Surrogate-model predictions

[estimated r2SCAN+rVV10] TaGe2 (10-11) (P6_222)/YGe (001) (Cmcm) interface: work of separation = 2.05 J/m^2
[estimated r2SCAN+rVV10] K2O (111) (Fm-3m)/KErTe2 (0001) (R-3m) interface: work of separation = 0.64 J/m^2
[estimated r2SCAN+rVV10] Fm-3m Cu(111) on Fd-3m SrPd2(111): work of separation = 2.15 J/m^2
[estimated r2SCAN+rVV10] ScPd3 (110) (Pm-3m)/TaN (10-10) (P-6m2) interface: work of separation = 2.48 J/m^2